GaLu(BO3)2 (0001) surface in #148, from the bulk band edges
functional: ML-r2SCAN
valence band maximum below the vacuum level: 6.87 eV

Sr8CdP2Ir3F19 in #155
functional: ML-HSE06
electronic dielectric constant: 3.06